ML-DFT-r2SCAN predicts that Mg₂ZnPt₂₁ in R3̄m has an elastic constant (C12) of 199 GPa.